Estimated by a model fitted to DFT

Within ML-estimated HSE06, the complex formed by a substitutional vanadium impurity at the Si site and Na at an interstitial site in 4H-silicon carbide (remark: shallow levels aren't counted) is found to have a (2+/1+) charge transition level below the CBM of 2.5 eV.